Hint: Sr$_2$BeN$_2$ has an ML-estimated effective mass of 0.88 free electron masses.